Predictions of a model fitted to DFT for real and hypothetical materials (not calculations).

ML-HSE06 run on monoclinic Ca2MnGeO6 (space group Pm, no. 6) finished: ion-clamped dielectric constant = 5.1
ML-r2SCAN+U and HSE06 run on monoclinic Fe2V4O9 (space group C2/c, no. 15) finished: ion-clamped dielectric constant = 6.1
ML-HSE06 run on hexagonal AlNb3O6 (space group P-62m, no. 189) finished: ion-clamped dielectric constant = 8
ML-r2SCAN and r2SCAN+rVV10 run on TlBa2PaO6 (space group C2/m) finished: ion-clamped dielectric constant = 4.6
ML-r²SCAN run on orthorhombic LaMoN3 (space group Pna2_1, no. 33) finished: electronic contribution to the dielectric constant from r2SCAN = 11
ML-r²SCAN run on tetragonal HfO(CO3) (space group P4_12_12, no. 92) finished: electronic contribution to the dielectric constant from r2SCAN = 3.3
ML-HSE06 run on rhombohedral RbNaAl2Cl8 (space group R-3, no. 148) finished: ion-clamped dielectric constant = 2.4
ML-r²SCAN run on Cu2CrS4 (space group P-42m) finished: electronic contribution to the dielectric constant from r2SCAN = 8.0
ML-HSE06 run on cubic cesium lead bromide (CsPbBr3) (space group Pm-3m, no. 221) finished: ion-clamped dielectric constant = 4.4
ML-HSE06 run on tetragonal AgBiPdF6 (space group P4_2nm, no. 102) finished: ion-clamped dielectric constant = 3.0
ML-r2SCAN and r2SCAN+rVV10 run on trigonal HfTe2O8 (space group P-3m1, no. 164) finished: ion-clamped dielectric constant = 3.7
ML-r2SCANh run on trigonal Al2Ga4O9 (space group P-3c1, no. 165) finished: ion-clamped dielectric constant = 3.6
ML-r2SCAN and r2SCAN+rVV10 run on orthorhombic manganese selenide (MnSe) (space group Amm2, no. 38) finished: ion-clamped dielectric constant = 6.7
ML-r²SCAN run on tetragonal FeAgCr2O8 (space group I-4, no. 82) finished: ion-clamped dielectric constant = 6.7
ML-r²SCAN run on tetragonal CaZrN2 (space group P4/nmm, no. 129) finished: electronic contribution to the dielectric constant from r2SCAN = 6.6
ML-r²SCAN run on hexagonal YAlGeO (space group P6_3mc, no. 186) finished: ion-clamped dielectric constant = 11
ML-r2SCAN+U and HSE06 run on monoclinic MgMn3CrO8 (space group C2/m, no. 12) finished: ion-clamped dielectric constant = 4.7
ML-HSE06 run on K3Li3Y4O9 (space group Cm) finished: ion-clamped dielectric constant = 3.2
ML-r²SCAN run on Li6Mo2Te3Se4 (space group Pc) finished: electronic contribution to the dielectric constant from r2SCAN = 7.7
ML-r²SCAN run on orthorhombic Sr5Sn2P6 (space group Pbam, no. 55) finished: ion-clamped dielectric constant = 9
ML-r²SCAN run on trigonal Fe2Bi3F15 (space group P-3c1, no. 165) finished: ion-clamped dielectric constant = 3.2
ML-r2SCANh run on Ba5Ta4O15 (space group P-3c1) finished: ion-clamped dielectric constant = 4.2
ML-r2SCAN and r2SCAN+rVV10 run on monoclinic Li6PS5At (space group Cc, no. 9) finished: ion-clamped dielectric constant = 4.0
ML-HSE06 run on monoclinic BaTiSi2O7 (space group C2, no. 5) finished: ion-clamped dielectric constant = 3.4
ML-HSE06 run on triclinic CaFeScO4 (space group P-1, no. 2) finished: ion-clamped dielectric constant = 3.8
ML-HSEsol run on Ta2W2O11 (space group P-1) finished: ion-clamped dielectric constant = 4.6
ML-HSE06 run on rhombohedral MgCdSSe (space group R3m, no. 160) finished: ion-clamped dielectric constant = 4.8
ML-HSE06 run on tetragonal PmScSiO5 (space group P4/nmm, no. 129) finished: ion-clamped dielectric constant = 3.5
ML-r2SCANh run on triclinic CuGaSn2AsP3 (space group P1, no. 1) finished: ion-clamped dielectric constant = 12
ML-r²SCAN run on orthorhombic Ir2Sn3O10 (space group Cmm2, no. 35) finished: electronic contribution to the dielectric constant from r2SCAN = 7.3
ML-r²SCAN run on cubic FrPaO3 (space group Pm-3m, no. 221) finished: electronic contribution to the dielectric constant from r2SCAN = 4.7
ML-PBEsol+U run on spinel magnesium chromite finished: ion-clamped dielectric constant = 4.6